Surrogate-model predictions.

We ran ML-r2SCAN meta-GGA on AlMg4N3 [P63/mmc] and found that its resistivity times mean free path along worst axis is 337 ×10⁻¹⁶ Ω m².
When xilingolite (Pb3Bi2S6) is calculated with ML-r2SCAN+SOC, the conduction spin splitting is 0.0 meV.
We ran ML-r2SCAN+rVV10 shifted to the HSE06 gap on triclinic Ta2O3N3H5I2 [P-1, #2] and found that its birefringence at long wavelengths is 0.166.
We ran ML-r2SCAN+rVV10 on monoclinic Ca6YTe5 [C2/m, #12] and found that its resistivity times mean free path along best axis is 28.1 ×10⁻¹⁶ Ω m².
When monoclinic AgTh4Se3 [P2/m, #10] is calculated with ML-r2SCAN+rVV10, the universal anisotropy index is 2.29.
We ran ML-r2SCAN meta-GGA on tetragonal Mo3Ge2 [P4/mbm, #127] and found that its resistivity times mean free path along best axis is 11.3 ×10⁻¹⁶ Ω m².
We ran ML-r2SCAN+U and HSE06 on tetragonal Mg2MoO4 [P4122, #91] and found that its largest thickness coupling k2 is 0.06 %.
When Fm-3m NbN(100) on P312 SrGeTeO6(0001) is calculated with ML-r2SCAN+rVV10 with HSE06 band edges (remark: this method failed a lab check), the hole barrier is 3.79 eV.